Estimates for ideal, clean interfaces

Ni<sub>3</sub>Sn<sub>4</sub>(100) on top of hafnium nitride (100); estimated r2SCAN+rVV10; work of separation 2.8 J m-2
TbHg(100) on top of ruthenium(0001); estimated r2SCAN+rVV10; work of separation 3.8 J m-2
LuPd(110) on top of titanium nitride (100); estimated r2SCAN+rVV10; work of separation 1.8 J m-2
CaMg<sub>2</sub>Bi<sub>2</sub>(0001) on top of BaMg<sub>2</sub>Sb<sub>2</sub>(0001); estimated r2SCAN+rVV10; work of separation 1.3 J m-2
iridium oxide (101) on top of titanium hydride (101); estimated r2SCAN+rVV10; work of separation 4.3 J m-2
gold(110) on top of gallium arsenate (01-12); estimated r2SCAN+rVV10 (remark: this method failed a lab check: work of separation); work of separation 0.8 J m-2
I4/mmm Gd2BiO2(001) on Pm-3m PbTiO3(110); estimated r2SCAN+rVV10 (remark: this method failed a lab check: work of separation); work of separation 2.4 J m-2
ZrRu(110) on top of aluminum arsenide (110); estimated r2SCAN+rVV10 (remark: this method failed a lab check: work of separation); work of separation 2.7 J m-2
ZrRh<sub>3</sub>(111) on top of boron phosphide (110); estimated r2SCAN+rVV10 (remark: this method failed a lab check: work of separation); work of separation 3.4 J m-2
neodymium gallate (001) on top of boron phosphide (110); estimated r2SCAN+rVV10; work of separation 2.2 J m-2
Ir<sub>3</sub>Ge<sub>7</sub>(110) on top of potassium iodide (110); estimated r2SCAN+rVV10 (remark: this method failed a lab check: work of separation); work of separation 0.5 J m-2
dysprosium dihydride (111) on top of cubic hafnium oxide (111); estimated r2SCAN+rVV10 (remark: this method failed a lab check: work of separation); work of separation 2.1 J m-2
copper germanide (100) on top of magnesium(10-10); estimated r2SCAN+rVV10; work of separation 1.9 J m-2
calcium(100) on top of gallium(111); estimated r2SCAN+rVV10; work of separation 2.1 J m-2
iridium monosilicide (101) on top of osmium(10-11); estimated r2SCAN+rVV10; work of separation 5 J m-2
niobium(111) on top of lanthanum dihydride (111); estimated r2SCAN+rVV10; work of separation 2.1 J m-2
Pb(111) on YB-ended YB2(11−21) (aluminium diboride structure); estimated r2SCAN+rVV10 (remark: this method has passed no lab check, and failed one on pairs that react); work of separation 1.3 J m-2
TaNi<sub>2</sub>(001) on top of titanium monoxide (20-1); estimated r2SCAN+rVV10; work of separation 3.1 J m-2
Bi<sub>2</sub>TeO<sub>5</sub>(100) on top of zinc indium selenide (100); estimated r2SCAN+rVV10; work of separation 0.2 J m-2
niobium pentoxide (100) on top of tin tungstate (010); estimated r2SCAN+rVV10; work of separation 0.7 J m-2
Fm-3m CoSi2(110) on Fdd2 Ag2O3(010); estimated r2SCAN+rVV10 (remark: this method failed a lab check: work of separation); work of separation 6.9 J m-2
SrAgP(0001) on top of gallium antimonide (111)A; estimated r2SCAN+rVV10; work of separation 1.5 J m-2
Fd-3m YIr2(110) on R-3m RbNdS2(0001); estimated r2SCAN+rVV10 (remark: this method failed a lab check: work of separation); work of separation 0.5 J m-2
magnesium(10-10) on top of zinc orthostannate (101) [spinel (111)]; estimated r2SCAN+rVV10 (remark: this method failed a lab check: work of separation); work of separation 2.1 J m-2